Surrogate-model predictions for known or invented materials (not simulated directly).

compound & functional & remark & mass density [g cm⁻³] \\
\hline
amorphous Al₁₅Fe₇₇Si₈ & ML-DFT-r2SCAN & a learned potential made the glass & 6.68 \\
amorphous B₆₄Hf₆W₃₀ & ML-DFT-r2SCAN & a learned potential made the glass & 11.91 \\
amorphous Al₂O₃-Sc₂O₃-Ga₂O₃-P₂O₅ (26 mol% Sc₂O₃, 20 mol% Ga₂O₃ and 15 mol% P₂O₅, balance Al₂O₃) & ML-r²SCAN+rVV10 & a learned potential made the glass & 3.52 \\
amorphous Ge₀.₅₃W₀.₄₇OxNy (N/(N+O) = 0.18) & ML-r²SCAN+rVV10 & a learned potential made the glass & 5.15 \\
amorphous B₂O₃-TiO₂-SiO₂ (31 mol% TiO₂ and 14 mol% SiO₂, balance B₂O₃) & ML-r²SCAN+rVV10 & a learned potential made the glass & 2.30 \\
amorphous Si52As28Se20 & ML-r²SCAN+rVV10 & a learned potential made the glass & 3.51 \\
amorphous P25Te68Sb7 & ML-r²SCAN+rVV10 & a learned potential made the glass & 5.25 \\
amorphous Ge₅₃S₂Se₁₀Te₃₅ & ML-r²SCAN+rVV10 & a learned potential made the glass & 5.32 \\
amorphous Hf75Zr15Ti7Sr3 oxide & ML-r²SCAN+rVV10 & a learned potential made the glass & 8.38 \\
amorphous Mo₆₄Ti₂₉Y₇ & ML-DFT-r2SCAN & a learned potential made the glass & 7.87 \\
amorphous Ga₁₈Ge₂₂Se₆₀ & ML-r²SCAN+rVV10 & a learned potential made the glass & 4.59 \\
amorphous SiO₂-MgO-Al₂O₃ (22.7 mol% MgO and 8.1 mol% Al₂O₃, balance SiO₂) & ML-r²SCAN+rVV10 & a learned potential made the glass & 2.53 \\
amorphous Ba₂₀In₇₅Sn₅ & ML-r²SCAN+rVV10 & a learned potential made the glass & 5.86 \\
amorphous Te₀.₆S₀.₄ & ML-r²SCAN+rVV10 & a learned potential made the glass & 4.69 \\
amorphous Ta56Co44 oxide & ML-r²SCAN+rVV10 & a learned potential made the glass & 7.11 \\
amorphous Al₀.₆₉Bi₀.₁₉Hf₀.₁₂OxNy (N/(N+O) = 0.15) & ML-r²SCAN+rVV10 & a learned potential made the glass & 5.47 \\
amorphous Si67La25Zr8 oxide & ML-r²SCAN+rVV10 & a learned potential made the glass & 3.70 \\
amorphous SiO₂-In₂O₃ (26.6 mol% In₂O₃, balance SiO₂) & ML-r²SCAN+rVV10 & a learned potential made the glass & 4.11 \\
amorphous Al₂O₃-SiO₂-ZrO₂ (26.8 mol% SiO₂ and 15.7 mol% ZrO₂, balance Al₂O₃) & ML-r²SCAN+rVV10 & a learned potential made the glass & 3.30 \\
amorphous Sn₀.₄₄In₀.₃₂Zn₀.₂₄O₁.₆ & ML-r²SCAN+rVV10 & a learned potential made the glass & 6.54 \\
amorphous Sn₀.₈₄In₀.₁₆O₁.₉₂ & ML-r²SCAN+rVV10 & a learned potential made the glass & 6.63 \\
amorphous Ga₁₂S₄₃Se₄₅ & ML-r²SCAN+rVV10 & a learned potential made the glass & 3.43 \\
amorphous Ge₂₄Sb₂₉Si₁₂Te₃₅ & ML-r²SCAN+rVV10 & a learned potential made the glass & 5.34 \\
amorphous B₁₈Mo₃₁Ni₅₁ & ML-DFT-r2SCAN & a learned potential made the glass & 9.02 \\